Estimated by a model fitted to DFT

Formula  Method  Remark  Result
monoclinic Y₂Si₂O₇ (110) covered by fluorite-type NiSi₂ (111)  ML-r²SCAN+rVV10  this method failed a lab check: work of separation  work of separation (WoS) 0.97 J m-2
cubic FeCo (110) covered by pyrite-type CuS₂ (100)  ML-r²SCAN+rVV10  -  work of separation (WoS) 2.82 J m-2
orthorhombic BaH₂ (001) covered by cubic Tl₂PtCl₆ (111)  ML-r²SCAN+rVV10  -  work of separation (WoS) 0.57 J m-2
monoclinic Y₂Si₂O₇ (110) covered by tetragonal VNi₃ (101)  ML-r²SCAN+rVV10  this method failed a lab check: work of separation  work of separation (WoS) 1.94 J m-2
cubic CoSi (111) covered by rhombohedral PdCoO₂ (011̄2)  ML-r²SCAN+rVV10  -  work of separation (WoS) 2.38 J m-2
R-3m RbSmSe2(10-14) on Fm-3m CaS(100)  ML-r²SCAN+rVV10  -  work of separation (WoS) 0.47 J m-2
hexagonal Zr (101̄0) covered by hexagonal TaB₂ (101̄2)  ML-r²SCAN+rVV10  -  work of separation (WoS) 4.48 J m-2
chalcopyrite CaGeN₂ (001) covered by tetragonal Pd₄Se (100)  ML-r²SCAN+rVV10  this method failed a lab check: work of separation  work of separation (WoS) 2.63 J m-2
P63/mmc V2AlC(0001) on R-3c Ga2O3(0001)  ML-r²SCAN+rVV10  this method failed a lab check: work of separation  work of separation (WoS) 3.41 J m-2
Pnma Ru2Si(010) on Pm-3m PrHg(110)  ML-r²SCAN+rVV10  -  work of separation (WoS) 3.26 J m-2
rock-salt LiI (100) covered by rhombohedral KErTe₂ (101̄1)  ML-r²SCAN+rVV10  -  work of separation (WoS) 0.28 J m-2
cubic ZrRh₃ (100) covered by hexagonal PtSb (101̄0)  ML-r²SCAN+rVV10  -  work of separation (WoS) 2.8 J m-2
eulytite-type Bi₄Ge₃O₁₂ (110) covered by cubic VH₂ (110)  ML-r²SCAN+rVV10  this method failed a lab check: work of separation  work of separation (WoS) 1.67 J m-2
CuPd (110)/N-terminated ε-Fe2N-structured Ta₂N (0001) interface  ML-r²SCAN+rVV10  this method has passed no lab check, and failed one on pairs that react  interfacial cleavage energy 2.23 J m-2
pyrite-type PtAs₂ (110) covered by orthorhombic RuAs₂ (010)  ML-r²SCAN+rVV10  -  work of separation (WoS) 1.56 J m-2
Fm-3m Pb(100) on Pnma Co2Si(101)  ML-r²SCAN+rVV10  -  work of separation (WoS) 2.33 J m-2
L12 Ni₃Si (110) covered by cubic Ir (111)  ML-r²SCAN+rVV10  -  work of separation (WoS) 4.98 J m-2
pyrite-type PdSb₂ (110) covered by C15 YRh₂ (110)  ML-r²SCAN+rVV10  -  work of separation (WoS) 3.12 J m-2
monoclinic Al₂O₃ (100) covered by cubic Ba₂MgWO₆ (100)  ML-r²SCAN+rVV10  -  work of separation (WoS) 1.9 J m-2
cubic InAs (100) covered by MoSi2-type TaNi₂ (001)  ML-r²SCAN+rVV10  this method failed a lab check: work of separation  work of separation (WoS) 2.81 J m-2
tetragonal Cu₂CdSnS₄ (001) covered by B2 HoRh (110)  ML-r²SCAN+rVV10  this method failed a lab check: work of separation  work of separation (WoS) 2.12 J m-2
trigonal TiSe₂ (0001) covered by monoclinic Co₂Al₉ (001)  ML-r²SCAN+rVV10  -  work of separation (WoS) 1.11 J m-2
Pm-3m ScPt(111) on P2/c ScTaO4(010)  ML-r²SCAN+rVV10  this method failed a lab check: work of separation  work of separation (WoS) 1.52 J m-2
trigonal Te (101̄0) covered by cubic CoO (100)  ML-r²SCAN+rVV10  -  work of separation (WoS) 0.58 J m-2